Machine-learning estimates, not calculations

CsCl-type TbMg(110) on top of tetragonal TiSb2(101); surrogate r2SCAN+rVV10; W_sep 2.11 J/m^2
cubic PbF2(111) on top of cubic GaAs(111)B; surrogate r2SCAN+rVV10; W_sep 0.49 J/m^2